Machine-learning estimates, not calculations

We ran ML-predicted HSE06 on the W-Cu pair (W_Hf–Cu_i) in monoclinic HfO2 (remark: shallow levels aren't counted) and found that its ε(4+/3+) − E_v is 1.73 eV.